Properties predicted by machine learning for possibly hypothetical materials (not simulated directly)

According to ML-r²SCAN+rVV10, tetragonal Sr$_4$As$_2$Te in P-4 has a G of 24 GPa. At the ML-DFT (r2SCAN) level, monoclinic Sr$_3$WO$_6$ in Cm shows a G of 45 GPa. According to ML-r²SCAN+rVV10, monoclinic (H$_3$O)Cd(HCl)Cl$_2$F in C2/m has a G of 8 GPa. According to ML-DFT (r2SCAN), Sc3Pd2Zn7 in R-3m has a G of 48 GPa. According to ML-r²SCAN+U+rVV10, monoclinic V$_2$F$_7$ in C2/c has a G of 24 GPa. At the ML-DFT (r2SCAN) level, monoclinic Na$_{12}$Pr$_3$CoSi$_3$O$_{18}$ in C2 shows a G of 39 GPa. According to ML-DFT (r2SCAN), tetragonal Hf$_8$Zr$_4$Rh$_3$N$_9$ in P4/mmm has a G of 131 GPa. According to ML-r²SCAN+rVV10, rhombohedral Li$_4$Y$_3$ScTe$_8$ in R-3m has a G of 24 GPa. At the ML-DFT (r2SCAN) level, monoclinic SrCa$_6$Si in C2/c shows a G of 10 GPa. According to ML-DFT (r2SCAN), triclinic Rb$_2$UWSb$_2$O$_{12}$ in P-1 has a G of 39 GPa. According to ML-DFT (r2SCAN), Sc3Al4Y2 in C2/m has a G of 47 GPa. At the ML-DFT (r2SCAN) level, cubic Sr$_2$Ta$_2$O$_7$ in Fd-3m shows a G of 108 GPa. At the ML-DFT (r2SCAN) level, tetragonal LiCu$_2$Se$_2$ in P-42$_1$m shows a G of 19 GPa. According to ML-DFT (r2SCAN), tetragonal CaCrMnC$_2$ in I-4m2 has a G of 60 GPa. According to ML-DFT (r2SCAN), tetragonal S$_2$O$_3$ in P4/nmm has a G of 7 GPa. According to ML-r²SCAN+D4, monoclinic Y$_4$GeSiTe$_2$ in P2/m has a G of 43 GPa. According to ML-DFT (PBEsol), cubic MgSc$_2$O$_4$ in Fd-3m has a G of 73 GPa. At the ML-DFT (PBEsol) level, monoclinic Cs$_2$Co$_2$PtS$_6$ in P2$_1$/c shows a G of 19 GPa. According to ML-r²SCAN+rVV10, Sr6Gd2Br3Cl3F12 in Cc has a G of 26 GPa. At the ML-r²SCAN+U level, rhombohedral Cs$_2$Sr$_2$FeNb$_3$O$_{12}$ in R3m shows a G of 70 GPa. At the ML-DFT (r2SCAN) level, monoclinic TlLaSb$_2$Se$_6$ in P2$_1$/c shows a G of 13 GPa. According to ML-DFT (r2SCAN), monoclinic Ti$_8$AlGa$_4$Ir$_5$ in Cm has a G of 81 GPa. According to ML-DFT (PBEsol), monoclinic La$_2$IrO$_6$ in P2$_1$/c has a G of 34 GPa. According to ML-r²SCAN+rVV10, orthorhombic SrDy$_3$Si$_4$ in Pmmn has a G of 57 GPa. According to ML-DFT (r2SCAN), orthorhombic ZrSc$_3$MnRu$_2$ in Cmcm has a G of 49 GPa. At the ML-DFT (r2SCAN) level, tetragonal Sc$_2$GeYO$_2$ in P-4m2 shows a G of 57 GPa. At the ML-r²SCAN+rVV10 level, rhombohedral Pd$_3$RhSe$_8$ in R-3m shows a G of 18 GPa. According to ML-r²SCAN+rVV10, triclinic Zr$_3$Te$_5$ in P-1 has a G of 31 GPa. According to ML-DFT (r2SCAN), monoclinic Fe$_2$MoO$_6$ in P2$_1$/c has a G of 57 GPa. At the ML-DFT (r2SCAN) level, trigonal HfTi$_3$C$_2$Zn$_2$ in P3m1 shows a G of 75 GPa. At the ML-DFT (PBEsol) level, AlHfO2(BO3) in P-1 shows a G of 94 GPa. According to ML-DFT (r2SCAN), monoclinic Sr$_3$CdO$_4$ in C2/m has a G of 53 GPa.